Surrogate-model predictions

According to ML-estimated r2SCAN+rVV10, RbBr (110) (Fm-3m) covered by Pd (110) (Fm-3m) (remark: this method failed a lab check: work of separation) has a work of separation of 0.71 J m⁻².

According to ML-estimated r2SCAN+rVV10, Fm-3m NdTe(100) on Pm-3m PrHg(111) has a work of separation of 1.31 J m⁻².

At the ML-estimated r2SCAN+rVV10 level, ScPt3 (110) (Pm-3m) covered by TaS2 (0001) (P63/mmc) shows a work of separation of 2.07 J m⁻².

At the ML-estimated r2SCAN+rVV10 level, P4/mbm Hf3Si2(111) on Pnma Ir2Si(100) shows a work of separation of 5.13 J m⁻².